These calculated values have been blurred a little, so none is exact

Task: estimate the approximate HSE06 result for F on O's site next to Li on Be's site in wurtzite BeO (space group P63mc).
Answer: complex binding energy with E_F at the valence band's top 0.31 eV

Q: What does approximate HSE06 give for a Cl atom occupying a C site paired with a C atom at an interstitial site in 4H-SiC (space group P63mc) (remark: Cl_C–C_i(-1) has rearranged away from the named sites)?
A: The binding energy of the pair in charge state -1 is 3.06 eV.

Q: What does approximate r2SCAN give for Mn in interstitial configuration in the 0 charge state in WS2 (bulk 2H, unpaired electrons: 3) (remark: In r2SCAN, at the highest saddle, 1.0 electrons are in levels that lie above the host's conduction edge or under 0.15 eV below it, so they may be the host's, and the defect may not hold this charge there)?
A: The migration energy (within the (0 0 1) plane) is 0.41 eV.

Task: estimate the approximate HSE06 result for substitutional Sc on the Hf site and the C_O substitutional defect on neighbouring sites in HfZrO4 (space group Pc) (an ordered alloy).
Answer: energy of the +1/-1 transition below the conduction band bottom 2.46 eV

Task: estimate the approximate HSE06 result for P on the Si sublattice as a nearest neighbour of an interstitial H atom in Si2N2O (space group Cmc21) (remark: P_Si–H_i(+2) is lower with its parts further apart).
Answer: transition level above valence band (+2/0) 2.57 eV

Q: What does approximate HSE06 give for the Al vacancy directly beside substitutional Be on the Al site in wurtzite AlN (space group P63mc) (remark: Be_Al–v_Al can rearrange into a lower defect; v_Al can rearrange into a lower defect)?
A: The binding energy of the complex formed via Be_Al(0) + v_Al(0) → Be_Al–v_Al(0) is 0.78 eV.

Q: What does approximate HSE06 give for the As_Ge-N_O complex in rutile GeO2?
A: The +1/0 thermodynamic level (from VBM) is 1.79 eV.

Task: estimate the approximate r2SCAN result for vacancy-mediated In diffusion in CoSi2 (space group Fm-3m) (fluorite-type, on Co's site, paired with a vacancy of Co).
Answer: diffusion barrier (in all three dimensions) 2.75 eV